Surrogate-model predictions

We ran estimated HSE on the Mg–Mn complex (Mg$_{\mathrm{Hf}}$–Mn$_{\mathrm{Hf}}$) in baddeleyite-type HfO$_{2}$ (remark: shallow levels aren't counted) and found that its (0/-) thermodynamic transition level below the conduction band edge is 4.23 eV.